Properties predicted by machine learning for known or invented materials (not first-principles results)

FeB$_4$/AlGaN$_2$(0001) interface / ML-r2SCAN / interface energy per unit area: 1.75 J m-2
TlSbO$_2$ in C2/c, (111) face, from the bulk band edges / ML-HSE06 / ionization potential (IP): 5.06 eV
UCoRu in Imma, (101) surface / ML-r2SCAN / C adsorption energy (r2SCAN): 1.69 eV
scandium aluminum titanium nitride ScAl$_4$Ti$_5$N$_{10}$ in P3m1 / ML-r2SCAN / ΔH$_f$: -1.78 eV per atom
CaGeO$_3$ in Pnma, hydrogen in an interstitial position (H$_\text{i}$) / ML-HSE06 (remark: further charges may be stable) / (0/+) CTL above the VBM: 3.88 eV
monoclinic Al$_2$Lu$_4$O$_9$, oxygen vacancy (V$_\text{O}$) / ML-DD-RSH-CAM (remark: further charges may be stable) / (0/+) CTL above the VBM: 5.55 eV
a-Al$_{0.76}$Si$_{0.24}$O$_{1.37}$N$_{0.17}$ / ML-r2SCAN+rVV10 (remark: a learned potential made the glass) / gravimetric density: 3.00 g/cm3
BaNi$_5$Sb$_2$Ir in P$\bar{4}$2m / ML-r2SCAN (remark: without LO-TO splitting) / highest-frequency Γ mode without LO–TO splitting: 256 cm⁻¹
a-(La$_2$O$_3$)$_{0.258}$(HfO$_2$)$_{0.503}$(TiO$_2$)$_{0.239}$ / ML-r2SCAN+rVV10 (remark: a learned potential made the glass) / Young's modulus of elasticity: 106 GPa
Ba$_3$As$_2$O$_8$ in R$\bar{3}$m, substitutional tungsten on the arsenic site (W$_\text{As}$) / ML-HSE06 (remark: further charges may be stable) / (−/0) CTL above the VBM: 5.38 eV
Rb$_3$NpO$_4$(OH)$_2$·H$_2$O in P2$_1$/c / ML-r2SCAN / estimated band gap: 1.78 eV
HfO$_2$–NiPb interface / ML-r2SCAN (remark: a learned potential made the glass; this method failed a lab check) / effective work function of the metal on the dielectric: 4.20 eV
a-Si$_{0.59}$Ti$_{0.41}$O$_{0.8}$N$_{0.8}$ / ML-r2SCAN+rVV10 (remark: a learned potential made the glass) / Young's modulus of elasticity: 146 GPa
strontium tantalum nitride Sr$_3$TaN$_3$ in P6$_3$/m / ML-r2SCAN / estimated band gap: 0.95 eV
Ti3Ni2Te4SeS in Pmmn / ML-HSE06 / estimated band gap: 0.00 eV
Rb4CdNp3O12 in Im-3m, (310) surface / ML-r2SCAN / surface energy σ: 0.76 J m-2
Fe$_{51}$Co$_{34}$Y$_{15}$ metallic glass (at.%) / ML-r2SCAN (remark: a learned potential made the glass; the modulus is about 15% above a fully relaxed glass's) / Young's modulus of elasticity: 107 GPa
KAsSeS in Cc / ML-r2SCAN+rVV10 / conduction-band effective mass: 0.60 m₀
GaAsO4·H2O in P-1, N on H's site, in the growth that favours it most / ML-r2SCAN with HSE06 band edges (remark: further charges may be stable) / formation energy (E$_F$ = E$_g$/2): 2.70 eV
tetragonal SrCaHgO2I2 in P4nc / ML-optB88-vdW / estimated band gap: 1.89 eV
a-Ta$_4$Ge$_4$As$_6$Se$_{86}$ (at.%) / an ML model of a learned potential / specific mass: 4.19 g/cm3
Ag(111) in contact with Sc-terminated ScB$_2$(11$\bar{2}$1) / ML-r2SCAN+rVV10 (remark: this method failed a lab check) / separation work: 1.88 J m-2
Tl$_3$Th$_2$CsH$_4$Br$_{10}$ in I$\bar{4}$m2 / ML-r2SCAN+rVV10 / m$_h$*: 1.91 m₀
Na3V8Cu2H18F8 in P42/mnm / ML-r2SCAN / ΔH$_f$: -1.11 eV per atom
V(110)–monolayer BiOBr interface / ML-r2SCAN+rVV10 with HSE06 band edges (remark: this method failed a lab check) / n-type Schottky barrier height: -0.59 eV
copper iron indium selenide Cu$_2$FeInSe$_4$ in I$\bar{4}$2m / ML-r2SCAN / conduction-band effective mass: 2.08 m₀
InCd$_7$V$_6$Mg$_7$Se$_{22}$ in Pm, T/K = 300 / ML-r2SCAN / monoisotopic lattice thermal conductivity: 2.60 W/m·K
amorphous Zr53B39Ga8 / ML-r2SCAN (remark: a learned potential made the glass; the modulus is about 15% above a fully relaxed glass's) / Young's modulus of elasticity: 143 GPa
ruthenium silicide RuSi$_2$ in Pnma, (102) face / ML-r2SCAN / work function: 4.77 eV
gallium oxide Ga$_{12}$O$_{17}$ in P$\bar{1}$ / ML-r2SCAN / G: 75 GPa
Ta$_2$AlC/ZnTe(001) interface / ML-r2SCAN / interface energy per unit area: 0.88 J m-2
Al(111) in contact with Y$_2$SiO$_5$(001) / ML-r2SCAN+rVV10 with HSE06 band edges / n-type Schottky barrier height: 2.38 eV